Machine-learning estimates, not calculations

Ge replacing a Si atom paired with Li in place of one Si atom in α-quartz SiO2 was studied in surrogate HSE06, where its pair binding energy (Ge_Si(0) + Li_Si(+1) → Ge_Si–Li_Si(+1)) equals 0.47 eV.

Si on As's site next to interstitial Be in zinc-blende GaAs was studied in ML-HSE06, where its binding energy (positive if they attract) (between neutral defects) equals 1.68 eV.

Fe_Sc–V_Sc pair in the -2 charge state in bixbyite Sc2O3 was studied in ML-predicted r2SCAN, where its diffusion barrier equals 2.34 eV.

Within ML-predicted HSE06, a complex of a Ga_Al substitution and a lithium atom at an interstitial site in sapphire (Al2O3) (remark: shallow levels aren't counted) is found to have a transition level for +1/-1 relative to the VBM of 6.64 eV.